Surrogate-model predictions for known or invented materials:

Calculations on Ge2P2S6 (space group Pc) with ML-r²SCAN+rVV10 yield a mean electron mass of 0.9 electron masses.

With ML-r2SCAN, we obtain for a (110)-oriented surface of MnAl5Co2Hg5Pd (space group P4mm) a surface energy of 0.8 J/m².

Calculations on P4/mmm MnPd(001) on C2/m Zn2V2O7(110) with ML-r²SCAN+rVV10 (remark: this method failed a lab check) yield a work of separation of 1.9 J/m².

Calculations on Ni(111) on a wolframite-structured InTaO4(010) substrate with ML-r²SCAN+rVV10 with HSE06 band edges yield an electron barrier of 1.9 eV.

Calculations on a (010)-oriented surface of LiGe2GaTe4 (space group I222) with ML-r²SCAN+rVV10 yield an ionization potential of 5.1 eV.

With ML-r²SCAN+rVV10, we obtain for cubic PrHg(100) grown on cubic PrHg(110) (remark: this method failed a lab check) a work of separation of 2.0 J/m².

With ML-PBEsol, we obtain for U2Mo5SeN6 (space group P-6m2) a bulk modulus of 274 GPa.

Calculations on a-Zn0.77In0.16W0.07O1.22 with ML-r²SCAN+rVV10 (remark: a learned potential made the glass) yield a Young's modulus of 91 GPa.

Calculations on YPt2 on Ga2AsSb(001) with ML-r2SCAN yield an interface energy of 0.3 J/m².

With an ML model of a dielectric-dependent hybrid + SOC, we obtain for KNb0.5Sb0.5O3/BaTiO3 on PbHf0.75Ti0.25O3(001) (remark: this method failed a lab check) an electron barrier from the first layer into the second of -0.6 eV.

Calculations on Zr3VSn2 (space group Pm) with ML-r2SCAN yield an energy of formation of -0.5 eV per atom.

With ML-r²SCAN with HSE06 band edges, we obtain for Mo2N on 6H-SiC(000-1) (remark: this method failed a lab check) an electron barrier of 1.4 eV.

With ML-r²SCAN+U, we obtain for a (100)-oriented surface of BVO4 (space group P-1) an ionization potential of 8.5 eV.

With ML-r²SCAN+rVV10, we obtain for orthorhombic AuSn4(010) grown on cubic ZnSe(110) (remark: this method failed a lab check) a work of separation of 0.4 J/m².

With ML-r2SCAN, we obtain for a (10-11)-oriented surface of Ag3PtSbTe4 (space group P63/mmc) a surface energy of 0.3 J/m².

With ML-r²SCAN+rVV10, we obtain for the mercury zinc telluride HgZnTe2 (space group Pna21) a mean lattice thermal conductivity with one isotope of each element at 300 K by the Boltzmann equation in r2SCAN of 0.9 W/(m K).

Calculations on the cadmium magnesium selenide CdMgSe2 (space group I222) with ML-r²SCAN and r²SCAN+rVV10 yield a static permittivity of 8.

With ML-r2SCAN, we obtain for Sr2Mn5Ni12P4O4 (space group P-3m1) a shear modulus of 62 GPa.

Calculations on a (010)-oriented surface of Ba-Pd-Ag compound BaPd5Ag7 (space group Imm2) with ML-RPBE yield an adsorption energy of H by RPBE of -0.3 eV.

Calculations on Nb2AsO6F (space group Imma) with ML-HSEsol yield a predicted band gap of 2.7 eV.

With ML-HSE06, we obtain for RaGe4O9 (space group P-6c2) a predicted band gap of 4.9 eV.

With ML-r²SCAN+rVV10, we obtain for the copper vanadium telluride CuV2Te5 (space group Cmcm) an energy of formation of -0.3 eV per atom.

Calculations on the GaAsSb (Sb fraction 0.1875)/Zn0.8125Mg0.1875S0.375Te0.625 heterojunction, coherently strained to (001)-oriented InP with ML-HSE06 + SOC (remark: this method failed a lab check) yield an electron barrier from the first layer into the second of 0.7 eV.

Calculations on CaSb2O4 (space group Cc) with ML-r²SCAN+rVV10 yield a mean electron mass of 1.3 electron masses.

Calculations on a-AlSiOxNy (Al:Si = 55:45, O:N = 82:18) with ML-r²SCAN+rVV10 (remark: a learned potential made the glass) yield a formation energy of -2.7 eV/atom.

With ML-r2SCAN, we obtain for Ta0.44Ti0.42Hf0.14 amorphous alloy (remark: a learned potential made the glass; the modulus is about 15% above a fully relaxed glass's) a Young's modulus of 99 GPa.

With ML-r²SCAN+rVV10, we obtain for CuC3H6S3I (space group Pm) a hole mass of 2.3 m_e.

Calculations on Ba3Gd4O9 (space group R32) with ML-r2SCAN yield a bulk modulus of 105 GPa.

Calculations on the nickel molybdenum fluoride NiMoF6 (space group Imma) with ML-r²SCAN+U yield a predicted band gap of 2.0 eV.

Calculations on hexagonal Sc2O2S(0001) grown on rhombohedral ScBO3(10-14) with ML-r²SCAN+rVV10 (remark: this method failed a lab check) yield a work of separation of 1.2 J/m².

Calculations on the InAlP (In fraction 0.25)/Cd0.375Mg0.625S0.75Se0.125Te0.125 heterojunction, coherently strained to (001)-oriented Sn with ML-HSE06 + SOC (remark: this method failed a lab check) yield a hole barrier from the first layer into the second of 0.7 eV.

Calculations on NaAl5P4Te2 (space group R3m) with ML-r2SCAN yield a bulk modulus of 60 GPa.